Estimates, from a fitted model

Columns: ML-estimated elastic constant C12 [gigapascals]; ML-estimated Debye temperature [K]
Ru2O3: 220 533
cubic Ca<sub>2.97</sub>Al<sub>0.04</sub>Mg<sub>0.03</sub>Fe<sub>1.96</sub>Ge<sub>3</sub>O<sub>12</sub> [Ia-3d]: 90 607
Er<sub>3</sub>Tl<sub>2</sub>F<sub>11</sub>: 44 256
Ti<sub>0.8</sub>Dy<sub>0.2</sub>B<sub>1.97</sub>: 59 1014
As<sub>2</sub>AlCr<sub>3</sub>: 57 386
TaNbMo: 160 307
YMg<sub>3</sub>HSeS<sub>3</sub>: 40 347
cubic stannic sulfate [P2<sub>1</sub>3]: 37 377
Al<sub>0.5</sub>V<sub>0.5</sub>: 100 537
rubidium tellurate: 25 224
YNi<sub>2</sub>CF<sub>2</sub>: 100 388
Mo<sub>0.7689</sub>Ti<sub>0.0491</sub>Zr<sub>0.034</sub>Si<sub>2</sub>: 110 707
Zn<sub>2</sub>Ge: 47 321
RbZn<sub>4</sub>Sn<sub>3</sub>F<sub>21</sub>: 26 316
ZnFe2S4: 62 344
Lu<sub>2</sub>Mn<sub>0.9</sub>Cr<sub>0.1</sub>O<sub>5</sub>: 110 401
Dy2Pt2O7: 150 403
YbO2 [I4/mmm]: 80 394
Ti0.29V0.71: 110 325
Pd0.01Yb0.99VO4: 44 422
Ag0.99Na0.01CoO2.058 [P63/mmc]: 110 376
tetragonal cesium tetrafluoroaurate(III) [I4/mcm]: 14 137
CdCuCl<sub>4</sub>: 20 183
Zn<sub>0.74</sub>Fe<sub>0.18</sub>Mg<sub>0.06</sub>Mn<sub>0.02</sub>Al<sub>1.99</sub>O<sub>4</sub>: 170 746